Estimates, from a fitted model

For each compound: ML-estimated formation energy [eV atom⁻¹]; ML-estimated shear modulus [GPa]
Ge1 W2 | 0.05, 107
Br3 N1 | 0.20, 5.0
Ge9 N13 Y1 | -0.36, 84
Br6 Cs2 Nd1 Rb1 | -2.17, 6.5
Br2 I1 Li1 | -0.91, 5.4
Br3 Ge2 I4 P1 | -0.41, 6.5
Au1 Sc3 | -0.51, 25.6
EuI3 | -1.50, 8.4
Cu2.82Fe0.18Pt | -0.09, 58
Mn3Te4 [Fd-3m] | -0.45, 16.1
Br6 Ca1 Cs4 | -2.19, 7.1
Ag3 P1 | 0.03, 25.1
Zn10GeN8 | -0.20, 71
BaMgGe2O6 | -2.57, 44.8
Y2Li0.282K0.018S2.92 | -2.34, 33.2
Nd1 O2 | -3.24, 64
Cu3 O7 Sr2 Y1 [Pmmm] | -2.15, 67
O1 Sb2 | -0.70, 25.3
Ce1 Gd1 Pd7 | -0.77, 56
La0.7Sm0.3CoO2.985 | -2.58, 81
Br6 H8 N2 Sn1 | -0.61, 6.5
Mn1 O4 S2 | -1.53, 21.5
Er1 In1 Si1 | -0.56, 43.3
Cu2 O11 Pr2 Sr2 Ti2 | -2.96, 77
Co0.98Rh2.02O4 | -1.09, 59
HfSi0.67Zn2.33 | -0.43, 72
Bi1 N1 [Fm-3m] | 0.44, 62
HoBiO3 | -2.54, 45.1
Ti0.8Zr0.2H1.5 | -0.49, 54
H2 O1 Ti1 | -1.31, 60
Ba1 O11 Ta4 | -3.21, 40.1
Bi2 Y1 [Fd-3m] | -0.67, 22.9